Estimates, from a fitted model

For AgSn0.93Bi0.07Se2: ML-estimated fundamental gap ≈ 1.24 electronvolts
pretty sure the ML-estimated Debye temperature of AlFeAs2H5NO9 is 420 kelvin